Task: estimate the ML-r2SCAN+rVV10 result for a-Si43Te57 (remark: a learned potential made the glass).
Answer: formation energy 0.05 eV/atom

Q: What does ML-DFT (r2SCAN) give for a ZrAs contact to GaP (100)?
A: The interface energy is 0.68 J/m².